Estimated by a model fitted to DFT

* tin selenide (100) (Pnma) deposited on indium arsenide (110) (F-43m): estimated r2SCAN+rVV10 interfacial work of separation 0.3 J/m2
* arsenic(0001) (R-3m) deposited on iridium oxide (110) (P4₂/mnm): estimated r2SCAN+rVV10 interfacial work of separation 1.3 J/m2